Formula	Space group	System	Method	Ionization potential [eV]
(11-20) trigonal Rb3AgCr2O8 surface	No. 164	-	ML-r2SCAN	5.89
(10-10) trigonal Cs2CeCl6 surface	No. 164	-	ML-r2SCAN+rVV10	6.91
(110) monoclinic CdPt(PO4)2 surface	No. 12	-	ML-r2SCAN+U	7.72
BaCa3Lu8O16	Pmc21	(010) surface	ML-r2SCAN	5.32